Estimated by a model fitted to DFT

1. film of tetragonal Sn(100) on orthorhombic Nb3B4(001): estimated r2SCAN+rVV10 work of separation 2.94 J/m2
2. film of anti-ThCr2Si2-type La2BiO2(101) on cubic ScSb(100): estimated r2SCAN+rVV10 work of separation 0.87 J/m2
3. F-43m CdTe(110) on P42/mnm SnO2(110): estimated r2SCAN+rVV10 work of separation 0.93 J/m2
4. film of tetragonal Zr5Te4(100) on α-Pt2Si(101): estimated r2SCAN+rVV10 work of separation 1.31 J/m2